Estimates, from a fitted model

# ML-estimated highest zone-centre phonon frequency [cm⁻¹]; ML-estimated Vickers hardness [GPa]; ML-estimated bulk modulus [GPa]; ML-estimated heat of formation [eV/atom]
Mg1 O17 Re2 W3: 1085, 5.4, 61, -2.0
Cr2 Na1 O8 Rb3: 943, 2.03, 30.7, -2.1
Co5 Li1 O8: 703, 10.4, 169, -1.4
Nd12InH4C18: 1925, 6.4, 97, -0.44
As1 O5 Pb1 Ta1: 925, 3.55, 64, -2.1
Mn1 O4 Sc2: 653, 8.6, 172, -3.4
K2NaSc0.9Cr0.1F6: 534, 2.24, 45.5, -3.5
Br3 N1 Y2: 436, 2.60, 29.7, -2.2
O3 Rb3 Tb1: 465, 1.89, 41.2, -2.2
As1 Y2: 205, 3.98, 76, -1.2
Rh2 Sn2 Yb1 (#139): 239, 4.33, 121, -0.76
Pr0.11Nd0.89InO3: 625, 7.8, 164, -2.8
K0.11H0.15MnO1.23Zn0.82: 881, 5.4, 89, -1.5
B3 C2 K2 Pd1 Ti2: 1043, 9.5, 109, -0.54
O0.1I0.9: 501, 0.74, 9.8, -0.10
Mg0.99Ca0.01O (#186): 497, 8.8, 163, -3.1
CaH2CBrO3: 3270, 1.56, 36.6, -1.7
Cu12 Se6 Te9 V3 Y2: 302, 2.81, 42.3, -0.53
F3Na2O4RuS: 1174, 3.26, 40.7, -2.0
I2 O4 Zn5: 639, 2.62, 55, -1.5
S1 Sb1: 302, 1.00, 26.8, -0.27
Ba3 Bi4 O14 V2 (#2): 866, 3.21, 46.7, -2.2
Mn0.78Fe0.22CO3: 1471, 2.94, 110, -1.8
Cu12 Zr1: 273, 4.94, 136, -0.05